Approximate values: calculated results with some random noise added.

Based on approximate r2SCAN with HSE06 band edges, the p-SBH for Mo on a GaN(0001) substrate (remark: this method failed its lab check) is estimated at 2.50 eV.
The entry for N_O in wurtzite ZnO (P63mc) (remark: the host may rearrange around N_O(+3)) records the approximate r2SCAN meta-GGA trap level Et − Ev (0/+3) as about -0.5 eV.
For the metastable trap level Et − Ev (+1/+2) of Al on Si's site next to N on O's site in ZrSiO4 (I41/amd) (remark: the host may rearrange around Al_Si–N_O(+2)), approximate HSE06 hybrid DFT yields about 2.7 eV.
Within the approximate HSE06 hybrid DFT approximation, the E_bind for Ga_Si^-1 + P_Si^+1 -> (Ga_Si-P_Si)^0 (positive if bound) for the Ga_Si–P_Si complex in zinc-blende SiGe (an ordered alloy) (remark: Ga_Si–P_Si(0) can rearrange into a lower defect; P_Si(+1) can rearrange into a lower defect) takes the value 0.23 eV.
[approximate HSE06 hybrid DFT] The E_bind for neutral pair from neutral constituents (positive if bound) for the Sc_Hf–W_Hf complex in m-HfO2 is 3.1 eV.
For the CBM of Mo0.75W0.25Se2 relative to MoSSe for Mo0.75W0.25Se2 on MoSSe, the approximate r2SCAN+rVV10 with HSE06 band edges value is about -0.16 eV.
System: YScO3(001)/Sr2Nb2O7(010); functional: approximate r2SCAN+rVV10; ideal work of separation: about 1.4 J/m².
At the approximate r2SCAN meta-GGA level, the upper-bound migration barrier for 3D percolation for Sn migration by the interstitial mechanism in HfO2 (P21/c, monoclinic, charge +4) is 3.06 eV.
In this work, the trap level Et − Ev (+1/+2) for the Mg_Si–P_Si complex in α-quartz SiO2 (remark: the host may rearrange around Mg_Si–P_Si(+2); the host may rearrange around Mg_Si–P_Si(+1)) at the approximate PBE0 level is 0.5 eV.
The approximate r2SCAN meta-GGA number for the E_bind for Li_Zn^0 + Va_In^0 -> (Li_Zn-Va_In)^0 (positive if bound) of Li on Zn's site next to a vacancy of In in InGaZnO4 (P2/m, an ordered alloy) (remark: Li_Zn–v_In(0) can rearrange into a lower defect; the host may rearrange around Li_Zn–v_In(0); Li_Zn–v_In can rearrange into a lower defect; the host may rearrange around v_In(0)) is about -0.08 eV.
